## U2Cs6Te6SeO6 [I-4m2]
ML-r²SCAN shifted to the HSE06 gap+SOC results
real part of the complex refractive index at 589 nm: 2.47

## Zn2Au4In5 [C2/m]
ML-r2SCAN results
ωp,max: 6.77 eV

## CdSb [Pbca], at 300 K
ML-r²SCAN+rVV10 results
lattice part of the thermal conductivity along c: 1.44 W m-1 K-1

## SnBiCa2Ba2N [I4mm]
ML-r²SCAN+rVV10 results
400–700 nm absorption cross section per volume of a sphere in water in the small-particle limit: 11.2 μm²/μm³